According to ML-r²SCAN, SrPd6Si6 (Ibam) has a universal anisotropy index of 0.34.

At the ML-r2SCAN+rVV10 level, Ag<sub>2</sub>HgSiTe<sub>2</sub>S<sub>2</sub> (C2, #5) shows a universal anisotropy index of 1.17.

At the ML-r²SCAN level, Lu<sub>2</sub>B (P6<sub>3</sub>/mmc, #194) shows a universal anisotropy index of 0.84.

According to ML-r²SCAN, MnPt<sub>4</sub>In<sub>3</sub> (R-3m, #166) has a universal anisotropy index of 8.7.

According to ML-r2SCAN+rVV10, RbTbTe2 (R-3m, rhombohedral) has a universal anisotropy index of 0.81.

At the ML-r²SCAN level, Sr<sub>4</sub>CaCu<sub>5</sub> (P4/mmm, #123) shows a universal anisotropy index of 0.056.

According to ML-r²SCAN, Sc<sub>12</sub>HfAl<sub>3</sub> (P4/mmm, #123) has a universal anisotropy index of 0.53.

According to ML-r²SCAN, SePt<sub>5</sub> (Cmmm, #65) has a universal anisotropy index of 1.37.

According to ML-r²SCAN, Pm<sub>3</sub>Au<sub>4</sub>Si<sub>4</sub> (Immm, #71) has a universal anisotropy index of 0.125.

At the ML-r²SCAN level, AcNbO4 (C2/c) shows a universal anisotropy index of 1.42.

According to ML-r²SCAN, Hf2ScAg (P4/mmm) has a universal anisotropy index of 0.86.

At the ML-r²SCAN level, V<sub>4</sub>GeSiC<sub>2</sub> (P-6m2, #187) shows a universal anisotropy index of 0.69.